These calculated values have been blurred a little, so none is exact.

Applied to a bilayer with MoSe2 on top of BiClTe (remark: this method failed a lab check: barrier for holes), approximate r²SCAN+rVV10 with HSE06 band edges gives the valence band offset of BiClTe with respect to MoSe2 as -0.2 eV.
The approximate r2SCAN prediction for the average segregation energy per defect of the Mo Σ17(410) GB (configuration 2) with C interstitials in positions 1 and 2 and O substituting for Mo at the compressed site is about -2.32 eV.
Turning to a bilayer with PdS2 on top of GaSe, the approximate r²SCAN+rVV10 with HSE06 band edges conduction band offset of PdS2 with respect to GaSe amounts to about -1.01 eV.
The binding energy Eb for neutral pair from neutral constituents (> 0 is attractive) that approximate HSE06 assigns to a defect pair of a substitutional selenium impurity and a substitutional gallium impurity in elemental silicon (Si) is about 1.6 eV.
